{"compound": "InSe10TaV7", "space_group": "P3m1, no. 156", "method": "ML-r2SCAN", "Young's modulus [GPa]": 79}
{"compound": "Co2O4Sn", "space_group": "Pnma, no. 62", "method": "ML-r2SCAN+U", "Young's modulus [GPa]": 148}
{"compound": "La3Sb4Zr", "space_group": "Cmmm, no. 65", "method": "ML-r2SCAN+rVV10", "Young's modulus [GPa]": 94}
{"compound": "Ba9OSr15", "space_group": "P63mc, no. 186", "method": "ML-r2SCAN", "Young's modulus [GPa]": 15.9}
{"compound": "Li2CaIr2Si2", "space_group": "R-3m", "method": "ML-r2SCAN", "Young's modulus [GPa]": 113}
{"compound": "Ni8ScY3", "space_group": "R3m, no. 160", "method": "ML-r2SCAN", "Young's modulus [GPa]": 140}
{"compound": "MoZnAl2", "space_group": "I4/mmm", "method": "ML-r2SCAN", "Young's modulus [GPa]": 279}
{"compound": "As3P2SeY6", "space_group": "C2/m, no. 12", "method": "ML-r2SCAN+rVV10", "Young's modulus [GPa]": 150}
{"compound": "Cd2CuAgSb2", "space_group": "I-4c2", "method": "ML-r2SCAN+rVV10", "Young's modulus [GPa]": 53}
{"compound": "CaLaSn6C", "space_group": "F-43m", "method": "ML-r2SCAN", "Young's modulus [GPa]": 58}
{"compound": "GaAlSeS", "space_group": "P63mc", "method": "ML-r2SCAN+rVV10", "Young's modulus [GPa]": 49.3}
{"compound": "Cs2KTe3", "space_group": "Pbam, no. 55", "method": "ML-r2SCAN+rVV10", "Young's modulus [GPa]": 21.8}